Approximate values: calculated results with some random noise added.

This section concerns the Sn_Si–Hᵢ center in alpha-quartz silicon dioxide, whose transition level ε(0/-) measured from the VBM in approximate HSE06 hybrid DFT is 3.92 eV.
What does approximate HSE06 hybrid DFT give for the transition level ε(0/-) measured from the VBM of V_Hf in m-hafnia (remark: the host may rearrange around v_Hf(0); the host may rearrange around v_Hf(-1))? about 1.94 eV.
Approximate HSE06 hybrid DFT | Al on La's site next to N on O's site in hexagonal La2O3 (P-3m1) | transition level ε(4+/2+) measured from the VBM | about 1.76 eV
Approximate r2SCAN meta-GGA | the Al_Si–Cᵢ center in 4H-silicon carbide (P6₃mc) | transition level ε(-/2-) measured from the VBM | 2.5 eV
The transition level ε(+/0) measured from the VBM for the N_O–Sn_Si center in α-quartz silicon dioxide, according to approximate HSE06 hybrid DFT, is 0.44 eV.
The approximate PBE0 data give the transition level ε(0/2-) measured from the VBM for Sr on Hf's site next to Ti on Hf's site in monoclinic HfO2 (P21/c) (remark: the host may rearrange around Sr_Hf–Ti_Hf(0)) as 1.7 eV.
At the approximate r2SCAN meta-GGA level, the transition level ε(6+/+) measured from the VBM for the N_O–Ta_Sn center in rutile stannic oxide (P4₂/mnm) (remark: N_O–Ta_Sn(+6) may not be converged; the host may rearrange around N_O–Ta_Sn(+6)) is about -0.64 eV.
Evaluating the transition level ε(+/0) measured from the VBM for the Ge_Al–V_Al center in corundum (aluminum oxide) (remark: Ge_Al–v_Al can rearrange into a lower defect) with approximate HSE06 hybrid DFT gives 0.75 eV.
What does approximate r2SCAN meta-GGA give for the transition level ε(+/0) measured from the VBM of the Hf_Ga–Zn_Ga center in monoclinic gallium(III) oxide? -0.14 eV.
Turning to Cl on S's site next to Cl on S's site in 2H-MoS2 (P63/mmc) (remark: at or just beyond a band edge in HSE06), the approximate r2SCAN meta-GGA transition level ε(0/-) measured from the VBM amounts to 0.57 eV.
With the approximate HSE06 hybrid DFT functional, the transition level ε(2+/0) measured from the VBM for N on C's site next to interstitial H in 4H-SiC (P63mc) works out to about 1.13 eV.
With approximate r2SCAN meta-GGA, the transition level ε(+/0) measured from the VBM for Si on Ga's site next to Si on Ga's site in zinc-blende GaP (F-43m) is 1.70 eV.
Applied to the Zn_Ga–Zn_Ga center in β-gallium(III) oxide (C2/m), approximate HSE06 hybrid DFT gives the transition level ε(-/2-) measured from the VBM as 1.1 eV.
Our approximate PBE0 estimate of the transition level ε(2+/+) measured from the VBM for the Ge_Al–N_O center in corundum (aluminum oxide) is 1.22 eV.
